formula & symmetry & theory & interband ε2 (1.25 eV) \\
\hline
ReAg$_{2}$Mg$_{3}$ & P4/mmm & ML-r²SCAN & 35.9 \\
Y2CSe & P63/mmc & ML-r²SCAN & 5.26 \\